Estimated by a model fitted to DFT

| formula | space group | system | method | remark | result |
|---|---|---|---|---|---|
| sapphire (Al₂O₃) | - | pair made of Ni at an interstitial site and substitutional La on the Al site (Niᵢ–La_Al) | estimated HSE06 | - | pair binding energy for La_Al⁰ + Niᵢ⁺³ ⇌ (La_Al-Niᵢ)⁺³ (positive if bound) 0.56 eV |
| zinc-blende GaSb | - | diffusion of interstitial Cd, 2+ charge state | estimated HSE06 | - | migration barrier 0.54 eV |
| diamond (C) | - | pair made of F at an interstitial site and Ge on a lattice site (Fᵢ–Ge_C) | ML-HSE06 | - | pair binding energy for Ge_C⁰ + Fᵢ⁻¹ + h⁺ ⇌ (Ge_C-Fᵢ)⁰ (positive if bound) 0.41 eV |
| polar orthorhombic HfO₂ | - | diffusion of interstitial Au, neutral charge state | ML-predicted r2SCAN | - | migration barrier 1.33 eV |
| cubic CeO₂ | - | pair made of F at an interstitial site and substitutional As on the O site (Fᵢ–As_O) | ML-estimated HSE06 | shallow levels aren't counted | trap level E_t − E_v (0/-2) 2.38 eV |
| MgO | No. 225 | pair made of substitutional Hf on the Mg site and substitutional Hf on the Mg site (Hf_Mg–Hf_Mg) | ML-HSE06 | - | pair binding energy for Hf_Mg⁰ + Hf_Mg⁺¹ ⇌ (Hf_Mg-Hf_Mg)⁺¹ (positive if bound) 0.78 eV |
| Si₂N₂O | No. 36 | pair made of substitutional Na on the Si site and substitutional Be on the Si site (Na_Si–Be_Si) | ML-predicted HSE06 | shallow levels aren't counted | trap depth E_c − E_t (+1/0) 5.89 eV |
| h-BN | - | pair made of substitutional Re on the B site and substitutional Mg on the B site (Re_B–Mg_B) | surrogate HSE06 | - | pair binding energy for Mg_B⁻¹ + Re_B⁻¹ ⇌ (Mg_B-Re_B)⁻² (positive if bound) 0.08 eV |
| wurtzite ZnO | - | pair made of substitutional Fe on the Zn site and substitutional Ag on the Zn site (Fe_Zn–Ag_Zn) | surrogate HSE06 | shallow levels aren't counted | trap depth E_c − E_t (0/-1) 0.21 eV |
| hexagonal La2O3 | P-3m1 | Ge on La's site next to Lu on La's site | ML-HSE06 | - | pair binding energy for neutral defects (positive if bound) 0.08 eV |
| 4H-SiC | No. 186 | pair made of substitutional Y on the Si site and substitutional Be on the Si site (Y_Si–Be_Si) | estimated HSE06 | shallow levels aren't counted | trap level E_t − E_v (-2/-3) 2.18 eV |
| 2H-MoS₂ | - | pair made of substitutional P on the S site and substitutional In on the Mo site (P_S–In_Mo) | estimated HSE06 | shallow levels aren't counted | trap level E_t − E_v (-2/-3) 1 eV |
| β-Ga₂O₃ | No. 12 | pair made of substitutional Mo on the Ga site and substitutional Mo on the Ga site (Mo_Ga–Mo_Ga) | ML-HSE06 | - | pair binding energy for neutral defects (positive if bound) 0.19 eV |
| baddeleyite (ZrO₂) | - | pair made of substitutional Zn on the Zr site and substitutional Cl on the O site (Zn_Zr–Cl_O) | ML-HSE06 | shallow levels aren't counted | trap depth E_c − E_t (+4/+3) 4.87 eV |
| c-BAs | - | pair made of H at an interstitial site and substitutional Ti on the B site (Hᵢ–Ti_B) | surrogate HSE06 | - | pair binding energy for Ti_B⁺¹ + Hᵢ⁻¹ ⇌ (Ti_B-Hᵢ)⁰ (positive if bound) 1.32 eV |
| zinc-blende GaAs | No. 216 | pair made of F at an interstitial site and substitutional La on the Ga site (Fᵢ–La_Ga) | estimated HSE06 | - | pair binding energy for E_F at the CBM (positive if bound) 0.45 eV |
| wurtzite GaN | P63mc | Ge on Ga's site next to interstitial Ni | ML-estimated HSE06 | - | pair binding energy for Ge_Ga⁺¹ + Niᵢ⁺¹ ⇌ (Ge_Ga-Niᵢ)⁺² (positive if bound) -0.61 eV |
| zinc-blende Si₀.₅Ge₀.₅ | No. 216 | pair made of substitutional P on the Si site and substitutional Bi on the Si site (P_Si–Bi_Si), ordered arrangement of the alloy atoms | surrogate HSE06 | shallow levels aren't counted | trap level E_t − E_v (+2/0) 0.73 eV |
| antiferrodistortive SrTiO₃ | - | pair made of substitutional Ta on the Sr site and substitutional Na on the Sr site (Ta_Sr–Na_Sr) | ML-HSE06 | - | pair binding energy for neutral defects (positive if bound) 3.05 eV |
| InGaZnO₄ | No. 10 | pair made of substitutional Sc on the In site and substitutional Ge on the In site (Sc_In–Ge_In), ordered arrangement of the alloy atoms | ML-HSE06 | - | pair binding energy for Ge_In⁺¹ + Sc_In⁰ ⇌ (Ge_In-Sc_In)⁺¹ (positive if bound) 0.04 eV |
| BeO | P63mc | Y migration by the vacancy mechanism, wurtzite, on Be's site, paired with a vacancy of Be, charge -1 | estimated r2SCAN | - | migration barrier 2.47 eV |
| ZnTe | F-43m | As on Zn's site next to N on Te's site | ML-predicted HSE06 | shallow levels aren't counted | trap level E_t − E_v (0/-2) 1.56 eV |
| rhombohedral YOF | - | diffusion of interstitial C, 2+ charge state | ML-estimated r2SCAN | - | migration barrier 1.19 eV |
| β-Si₃N₄ | - | vacancy-assisted diffusion of substitutional P on N sites, 1- charge state | estimated HSE06 | - | migration barrier 5.12 eV |